ML-r2SCAN meta-GGA predicts that paired Ge-on-Ti and Ti-on-Ge antisites in TiGeO4 in I41/a, No. 88 (charge: 0) has an energy cost of swapping two nearby atoms of 0.59 eV.

ML-r²SCAN with HSE06's shift predicts that amorphous boron titanium silicon oxide (B0.5Ti0.27Si0.23O1.75) (remark: a learned potential made the glass; this method failed a lab check) has a predicted E_Tauc of 4.71 eV.

ML-r2SCAN meta-GGA gives Ca2Zr3Ta5Sb5 in P4/mmm, No. 123 an intrinsic resistivity at 300 K of 40.9 μΩ·cm.

ML-HSE06 + spin-orbit coupling predicts that Si/Ge0.96875Sn0.03125 on Si(001) (remark: this method failed a lab check) has a conduction-band edge of Ge0.96875Sn0.03125 above that of Si of 0.37 eV.

ML-r²SCAN+U predicts that a neutral V_Fe center in YbFeO3 in Pnma, No. 62 (Fe-rich) has a formation energy of 6.35 eV.

an ML model of a learned potential predicts that amorphous Se-As (15 at.% As, balance Se) has a ρ_mass of 4.13 g cm⁻³.

ML-r²SCAN+rVV10 gives rock-salt LiF(100) on an orthorhombic Ca3SiO(100) substrate (remark: this method failed a lab check) a work per unit area to separate the interface into two free surfaces of 0.40 J/m2.

ML-r2SCAN meta-GGA predicts that Er2Pt on AlGaAs2(001) has a specific interfacial energy of -0.78 J/m2.

an ML model of the study of a defect (r²SCAN, against HSE06's band edges) predicts that a Sr_Ca center in Ruddlesden-Popper Ca3Ti2O7 (remark: further charges may be stable) has a formation energy of the defect with the Fermi level at mid-gap, under growth conditions that favour it of 0.19 eV.

ML-r²SCAN with HSE06's shift predicts that amorphous Si89Pt11 oxynitride with 17% N (remark: a learned potential made the glass; this method failed a lab check) has a predicted E_Tauc of 4.51 eV.

ML-HSE06 + spin-orbit coupling gives the GaAs0.4375P0.5625/AlAs0.8125P0.1875 heterojunction on a (001) Al0.625Ga0.375P substrate (remark: this method failed a lab check) a valence-band edge of GaAs0.4375P0.5625 above that of AlAs0.8125P0.1875 of 0.35 eV.

ML-r²SCAN with HSE06 band edges gives a F_O center in BaZn2(PO4)2 in P21/c, No. 14 (in the growth that favours it most) (remark: further charges may be stable) a defect formation enthalpy with the Fermi energy at midgap of 0.77 eV.

ML-r²SCAN+rVV10 gives Sr2Ti2O5Cl2 in I4/mmm, No. 139 a predicted VBM–CBM gap of 2.32 eV.

ML-r2SCAN meta-GGA predicts that Ta3V4ZnSbN4 in P-6m2 has a Drude plasma energy ħΩ_p of 2.67 eV.

an ML model of a dielectric-dependent hybrid + spin-orbit coupling gives the β-Al0.5In0.25Ga1.25O3/β-Al1.25Ga0.75O3 heterojunction on a (−201) β-Al0.5In0.25Ga1.25O3 substrate (remark: this method failed a lab check) a valence-band edge of β-Al0.5In0.25Ga1.25O3 above that of β-Al1.25Ga0.75O3 of 0.41 eV.

ML-r2SCAN meta-GGA gives NaSrAs in P-62m, No. 189 an electronic dielectric constant of 7.34.

ML-r²SCAN, quasi-harmonic to first order predicts that Pd3Sn in P63/mmc, No. 194 has an αV/3 at 300 K (r2SCAN) of 13.8 ppm/°C.

ML-r2SCAN meta-GGA gives the (211) facet of Tb4PdGa12 in Im-3m, No. 229 an E_surf of 1.18 J/m2.

ML-r²SCAN with hybrid band edges gives the a-Hf2Ta2O9/4H-SiC heterojunction (remark: a learned potential made the glass; this method failed a lab check) an electron injection barrier of 0.53 eV.

ML-r2SCAN meta-GGA predicts that FePdP in P4/nmm, No. 129 has a Drude plasma energy ħΩ_p of 2.59 eV.

ML-r2SCAN meta-GGA gives the (0001) facet of NaCu3S3 in P-31m, No. 162 an E_surf of 0.28 J/m2.

ML-r²SCAN+rVV10 predicts that 1L PdSe2 contacted by Sb(0001) has an unrelaxed work of adhesion of 0.32 J/m2.

an ML model of a learned potential gives amorphous Al75Si16Y9 oxide a ρ_mass of 3.06 g cm⁻³.

ML-r²SCAN on a learned potential's paths predicts that S_i migration in LuInS2 in R-3m, No. 166 (path: the easiest) has a diffusion energy barrier of 0.68 eV.

ML-r2SCAN meta-GGA gives La7FeGe21Pt3Rh7 in Cm an intrinsic resistivity at 300 K of 75 μΩ·cm.

ML-r2SCAN meta-GGA gives amorphous tantalum niobium zirconium oxide (Ta0.58Nb0.3Zr0.12O2.44) (remark: a learned potential made the glass) a static relative permittivity εr of 20.4.

ML-r2SCAN meta-GGA predicts that Mg3GeO5 in P21/m has an ε(0) of 8.9.

ML-r²SCAN+rVV10 with HSE06 band edges gives cubic BaF2(111) with an orthorhombic W2C(101) overlayer (remark: this method failed a lab check) a Schottky barrier height for electrons of 2.33 eV.

ML-r²SCAN+rVV10 gives amorphous S-Ga-As (24 at.% Ga and 4 at.% As, balance S) (remark: a learned potential made the glass) a Young's modulus of 21.7 GPa.

ML-r2SCAN meta-GGA gives LiTmSn in P63mc, No. 186 a formation energy from the elements of -0.71 eV atom⁻¹.

an ML model of a dielectric-dependent hybrid + spin-orbit coupling predicts that the YGa0.75Sc0.25O3/LaAl0.75Ga0.25O3 heterojunction on a (001) YGa0.75Sc0.25O3 substrate (remark: this method failed a lab check) has a conduction-band edge of LaAl0.75Ga0.25O3 above that of YGa0.75Sc0.25O3 of -0.69 eV.

ML-r²SCAN+rVV10 with HSE06 band edges gives P42/mnm FeGa3(111) on R-3m TlSbTe2(0001) a valence-band edge of FeGa3 above that of TlSbTe2 of -0.28 eV.